Machine-learning estimates, not calculations

P63/mmc Ru(0001) on P4mm BaTiO3(210) / estimated r²SCAN+rVV10 (remark: this method failed a lab check: work of separation) / interfacial work of separation: 1.56 J m⁻²
film of hexagonal Ru (10-11) on trigonal AgScSe2 (10-12) / estimated r²SCAN+rVV10 (remark: this method failed a lab check: work of separation) / interfacial work of separation: 2.14 J m⁻²
film of monoclinic Pt5Se4 (001) on hexagonal CdS (11-20) / estimated r²SCAN+rVV10 (remark: this method failed a lab check: work of separation) / interfacial work of separation: 0.55 J m⁻²
film of fcc Cu (110) on wurtz-stannite AgCd2GaS4 (100) / estimated r²SCAN+rVV10 (remark: this method failed a lab check: work of separation) / interfacial work of separation: 1.6 J m⁻²
film of cubic SrF2 (110) on orthorhombic Sr2Ta2O7 (010) / estimated r²SCAN+rVV10 / interfacial work of separation: 1.42 J m⁻²
film of tetragonal Nb5Se4 (110) on hexagonal Nb3Se4 (11-20) / estimated r²SCAN+rVV10 / interfacial work of separation: 0.59 J m⁻²
film of D0a TaNi3 (001) on tetragonal Hf3Si2 (100) / estimated r²SCAN+rVV10 / interfacial work of separation: 4.09 J m⁻²
film of cubic BaZrO3 (110) on cubic MgRh2O4 (100) / estimated r²SCAN+rVV10 / interfacial work of separation: 2.67 J m⁻²